# Output of a DFT surrogate for real and hypothetical materials (not simulated directly)

compound; space group; method; optical absorption per unit volume of a small spherical particle in water between 700 and 1350 nm [μm²/μm³]
Ba3Ni2Ag4; C2/m, monoclinic; ML-DFT-r2SCAN; 6.99